Machine-learning estimates, not calculations

ML-predicted r2SCAN+rVV10 gives Re(0001) on CuAl2(101) a work of separation per unit area of 3.96 J/m^2.
ML-predicted r2SCAN+rVV10 gives V3Sb(100) on Ca(100) a work of separation per unit area of 1.77 J/m^2.
ML-predicted r2SCAN+rVV10 gives HgIn(01-12) on WC(10-10) a work of separation per unit area of 1.69 J/m^2.
ML-predicted r2SCAN+rVV10 predicts that NbIr(100) on Y4C5(100) has a work of separation per unit area of 2.99 J/m^2.
ML-predicted r2SCAN+rVV10 predicts that P-421c Pd4S(001) on Fd-3m MgSc2S4(110) (remark: this method failed a lab check: work of separation) has a work of separation per unit area of 1.82 J/m^2.
ML-predicted r2SCAN+rVV10 predicts that P63/mmc Ru(0001) on C2/c V2Se9(110) (remark: this method failed a lab check: work of separation) has a work of separation per unit area of 2.37 J/m^2.
ML-predicted r2SCAN+rVV10 predicts that Ir(001)/TiSi2(001) (C49 structure) (remark: this method has passed no lab check, and failed one on pairs that react) has an interface separation energy of 5.28 J/m^2.
ML-predicted r2SCAN+rVV10 predicts that Zr2Ni(110) on Cu(110) has a work of separation per unit area of 3.72 J/m^2.
ML-predicted r2SCAN+rVV10 gives InGaO3(0001) on ZnO(11-20) a work of separation per unit area of 1.79 J/m^2.
ML-predicted r2SCAN+rVV10 gives Li(110)/ZnGa2O4(001) (spinel type) (remark: this method failed a lab check: a work of adhesion's change between two substrates) an interface separation energy of 2.09 J/m^2.
ML-predicted r2SCAN+rVV10 predicts that Mg(10-11) on tetragonal MoO2(101) has a work of separation per unit area of 2.05 J/m^2.
ML-predicted r2SCAN+rVV10 predicts that I41/amd Sn(101) on Pnma Co2Si(101) has a work of separation per unit area of 2.9 J/m^2.